Estimated by a model fitted to DFT

bismuth (0001) deposited on Cs₂HgO₂ (101) by estimated r²SCAN+rVV10 (remark: this method failed a lab check: work of separation) -> work of interfacial separation 0.2 J/m^2
BaNbO₃ (100) deposited on palladium sulfide (001) by estimated r²SCAN+rVV10 (remark: this method failed a lab check: work of separation) -> work of interfacial separation 2 J/m^2
hexagonal cobalt (0001) deposited on lead sulfide (111) by estimated r²SCAN+rVV10 (remark: this method failed a lab check: work of separation) -> work of interfacial separation 0.7 J/m^2
titanium trialuminide (001) deposited on holmium nitride (100) by estimated r²SCAN+rVV10 (remark: this method failed a lab check: work of separation) -> work of interfacial separation 2 J/m^2
copper aluminum disulfide (110) deposited on Sr₃BiN (110) by estimated r²SCAN+rVV10 -> work of interfacial separation 1.1 J/m^2
iron rhodium (110) deposited on zinc metatitanate (10-14) by estimated r²SCAN+rVV10 (remark: this method failed a lab check: work of separation) -> work of interfacial separation 2 J/m^2
P63/mmc Al5C3N(0001) on Fm-3m LiF(100) by estimated r²SCAN+rVV10 -> work of interfacial separation 0.6 J/m^2
uranium trioxide (100) deposited on barium zirconate (100) by estimated r²SCAN+rVV10 -> work of interfacial separation 1.6 J/m^2
copper (111) deposited on thorium disulfide (001) by estimated r²SCAN+rVV10 (remark: this method failed a lab check: work of separation) -> work of interfacial separation 1.5 J/m^2
LaPb₃ (110) deposited on Zn₂PN₃ (100) by estimated r²SCAN+rVV10 (remark: this method failed a lab check: work of separation) -> work of interfacial separation 1.1 J/m^2
Pbam Ru5Si3(110) on P-3m1 Co2AlSi2(11-20) by estimated r²SCAN+rVV10 -> work of interfacial separation 3.9 J/m^2
tantalum (100) deposited on trivanadium silicide (100) by estimated r²SCAN+rVV10 -> work of interfacial separation 4.9 J/m^2
lithium sulfide (110) deposited on HgCdO₂ (11-1) by estimated r²SCAN+rVV10 -> work of interfacial separation 0.9 J/m^2
MgPd (110) deposited on erbium antimonide (100) by estimated r²SCAN+rVV10 -> work of interfacial separation 1.6 J/m^2
MgPd (110) deposited on iridium (110) by estimated r²SCAN+rVV10 -> work of interfacial separation 3.8 J/m^2
P63/mmc MnAs(10-11) on P63/mmc Nb4AlC3(0001) by estimated r²SCAN+rVV10 -> work of interfacial separation 3.4 J/m^2
scandium monosulfide (100) deposited on copper disulfide (100) by estimated r²SCAN+rVV10 -> work of interfacial separation 2 J/m^2
iridium monosilicide (011) deposited on platinum silicide (011) by estimated r²SCAN+rVV10 -> work of interfacial separation 3.7 J/m^2
calcium (111) deposited on manganese phosphorus trisulfide (001) by estimated r²SCAN+rVV10 (remark: this method failed a lab check: work of separation) -> work of interfacial separation 1.8 J/m^2
P63/mmc Ti2GaN(0001) on Fm-3m Pd(111) by estimated r²SCAN+rVV10 -> work of interfacial separation 5.7 J/m^2
Pt₂Si₃ (0001) deposited on yttrium phosphide (100) by estimated r²SCAN+rVV10 -> work of interfacial separation 1.8 J/m^2
F-43m InP(110) on Pnma CaZrO3(010) by estimated r²SCAN+rVV10 -> work of interfacial separation 0.6 J/m^2
CaMg₂Sb₂ (0001) deposited on lithium telluride (111) by estimated r²SCAN+rVV10 -> work of interfacial separation 1 J/m^2
Zr₅Si₃ (10-10) deposited on MgAg (110) by estimated r²SCAN+rVV10 -> work of interfacial separation 2.6 J/m^2